Estimates from a network trained on simulations for known or invented materials (not simulated directly)

Ca8PdCu2 [R-3m] / ML-r2SCAN, quasi-harmonic to first order / mean linear thermal expansion at 300 K by r2SCAN: 17.3 10⁻⁶/K